compound	symmetry	system	functional	remark	result
ScZr2Al	P4/mmm	-	ML-DFT (LDA)	-	bulk modulus 96 GPa
tetragonal AgPd4Au4	I4/mmm, no. 139	(301) facet	ML-DFT (r2SCAN)	-	work function 5.2 eV
HfSiS–monolayer SnS interface	-	-	ML-r2SCAN+rVV10 with HSE06 band edges	this method failed a lab check	electron barrier 1.6 eV
triclinic Na6Sr6YPa2TaO18	P-1, no. 2	-	ML-r2SCAN+U	-	estimated band gap 4.0 eV
Sn14.4Al12.3Si5.1Ga4.3O63.9 glass	-	-	ML-r2SCAN+rVV10	a learned potential made the glass	Young's modulus 128 GPa
La2GaN3	C2/c	Cr on Ga's site	ML-hybrid DFT (HSE06)	further charges may be stable	transition level above valence band (0/-1) 2.3 eV
cubic ScHfOsIr	F-43m, no. 216	-	ML-DFT (r2SCAN)	without LO-TO splitting	highest zone-center phonon frequency 239 cm-1
orthorhombic Ge13H14I2CoN2	Imm2, no. 44	-	ML-r2SCAN+rVV10	without LO-TO splitting	highest zone-center phonon frequency 3005 cm-1
CeZr2As4	Pnma	-	ML-DFT (r2SCAN)	-	formation energy -1.3 eV/atom
monoclinic CsLiPaTe3	P2_1/m, no. 11	-	ML-hybrid DFT (HSE06)	-	estimated band gap 2.1 eV
orthorhombic Ra2CdSb2	Ibam, no. 72	substitutional lithium on the cadmium site (Li_Cd)	ML-r2SCAN+rVV10 with HSE06 band edges	further charges may be stable	transition level above valence band (0/-1) 0.0 eV
monoclinic Na4Al2Zn5Se2S8	C2, no. 5	-	ML-DFT (r2SCAN)	-	electronic permittivity by r2SCAN 4.4
monoclinic Cs3Li3Lu4O9	Cm, no. 8	-	ML-hybrid DFT (HSE06)	without LO-TO splitting	highest zone-center phonon frequency 667 cm-1
triclinic RbMnCl3·2H2O	P-1, no. 2	-	ML-r2SCAN+U	-	mean electron effective mass 0.4 m_e
GaAs0.75Sb0.25/In0.1875Ga0.8125As on GaAs(110)	-	-	ML-HSE06+SOC	this method failed a lab check	electron barrier from the first layer into the second -0.2 eV
WSi2(110)/CdO(100)	-	-	ML-r2SCAN+rVV10 with HSE06 band edges	this method failed a lab check	electron barrier -1.0 eV